Approximate values from a learned model for known or invented materials (not calculations)

crystal & symmetry & theory & mean electron mass [electron masses] \\
\hline
BiSCl & Pnma & ML-r2SCAN+rVV10 & 0.49 \\